Surrogate-model predictions

Calculations on Si replacing Mo paired with P replacing S in molybdenite (moly disulfide) (P6_3/mmc) with ML-HSE06 hybrid DFT (remark: shallow levels aren't counted) yield a transition level above valence band (0/-1) of 0.2 eV.